Estimates for ideal, clean interfaces

Formula & Theory & Remark & Work of separation [J/m²] \\
\hline
ZnSiO$_{3}$(010) with a Pd(111) overlayer & ML-predicted r2SCAN+rVV10 & this method failed a lab check: work of separation & 0.84 \\